# Machine-learning estimates for real and hypothetical materials

[ML-r2SCAN+rVV10 with HSE06 band edges] Fm-3m Pt(100) on I-42d CuInSe2(110), fit 2 (remark: this method failed a lab check): hole Schottky barrier = 0.84 eV
[ML-r2SCAN+rVV10 with HSE06 band edges] film of Pt4S(100) [P-42_1c] on orthorhombic Rb2PtS2(011) (remark: this method failed a lab check): hole Schottky barrier = 1.25 eV
[ML-r2SCAN+rVV10 with HSE06 band edges] film of hexagonal Cd(0001) on rhombohedral Ga3PO7(11-20) (remark: this method failed a lab check): hole Schottky barrier = 3.62 eV
[ML-r2SCAN+rVV10 with HSE06 band edges] P63/mmc Zr3Al3C5(0001) on Fm-3m RbCl(100), fit 2 (remark: this method failed a lab check): hole Schottky barrier = 5.77 eV
[ML-r2SCAN+rVV10 with HSE06 band edges] film of cubic Fe(100) on tetragonal CaHCl(001) (remark: this method failed a lab check): hole Schottky barrier = 3.99 eV
[ML-r2SCAN+rVV10 with HSE06 band edges] film of bcc Na(100) on spinel MgIn2S4(100) (remark: this method failed a lab check): hole Schottky barrier = 2.65 eV
[ML-r2SCAN+rVV10 with HSE06 band edges] film of fcc Au(111) on orthorhombic BaTiO3(010) (remark: this method failed a lab check): hole Schottky barrier = 2.76 eV
[ML-r2SCAN+rVV10 with HSE06 band edges] Pm-3m Pd3Sn(110) on Fm-3m NaBr(100) (remark: this method failed a lab check): hole Schottky barrier = 3.37 eV
[ML-r2SCAN+rVV10 with HSE06 band edges] film of hexagonal Mg(0001) on cubic RuGe(110) (remark: this method failed a lab check): hole Schottky barrier = 0.20 eV
[ML-r2SCAN+rVV10 with HSE06 band edges] P63/mmc Ti(10-10) on F-43m GaP(110) (remark: this method failed a lab check): hole Schottky barrier = 1.05 eV
[ML-r2SCAN+rVV10 with HSE06 band edges] film of rutile IrO2(100) on cubic PbTe(110), coincidence cell 2 (remark: this method failed a lab check): hole Schottky barrier = 0.34 eV
[ML-r2SCAN+rVV10 with HSE06 band edges] film of D03 Fe3Si(111) on cubic CdF2(110) (remark: this method failed a lab check): hole Schottky barrier = 5.11 eV